Properties predicted by machine learning for known or invented materials (not first-principles results).

Mg7Ti22C9N15 [P-3m1] was studied in ML-PBEsol, where its shear modulus equals 158 GPa.
Within ML-r2SCAN, triclinic Bi3Y13O24 [P-1] is found to have a shear modulus of 53 GPa.
Within ML-r2SCAN+rVV10, monoclinic Si7AuGe8Te20 [Cm] is found to have a shear modulus of 15.4 GPa.
Within ML-r2SCAN+U, tetragonal SrCeAlO4 [I4mm] is found to have a shear modulus of 92 GPa.
tetragonal CaYbIn [I4/mmm] was studied in ML-r2SCAN+rVV10, where its shear modulus equals 20.2 GPa.
Within ML-r2SCAN, Pb2As2O7 [Fd-3m] is found to have a shear modulus of 84 GPa.
Within ML-r2SCAN+rVV10, orthorhombic Rb2CdBr8 [Pmma] is found to have a shear modulus of 6.5 GPa.
Within ML-r2SCAN, orthorhombic NaPtGe [Pnma] is found to have a shear modulus of 28.3 GPa.